La5Sc4In4 (I4/m, no. 87)
functional: ML-DFT-r2SCAN
stiffness coefficient c13: 35 GPa

BaHo2FeSe5 (I4/mcm)
functional: ML-DFT-r2SCAN
remark: 4f moments left out
E(lowest non-FM order) − E(FM): 1 meV per magnetic atom

CsHfO(PO4) (C2/c, no. 15)
functional: ML-r2SCAN with spin–orbit coupling
r2SCAN Eg w/ SOC: 5.16 eV

BaScMg2Si2 (P-3m1, no. 164)
functional: ML-DFT-r2SCAN
product of bulk resistivity and mean free path (ρ0λ) along the optimal axis: 19.5 ×10⁻¹⁶ Ω m²

BaNi2Bi2 (P4/nmm, no. 129)
functional: ML-r2SCAN+rVV10
cohesive energy with SOC: 3.51 eV/atom

Cr3Ni2Pd (Cmmm, no. 65)
functional: ML-DFT-r2SCAN
AU: 1.24

Ti2Rh4PdAs3 (P-4m2, no. 115)
functional: ML-DFT-r2SCAN
imaginary dielectric function ε2 (interband only) at 5 eV: 7.85

Zr3Mg4Ga2 (P-62m)
functional: ML-DFT-r2SCAN
density ρ: 4.68 g/cm3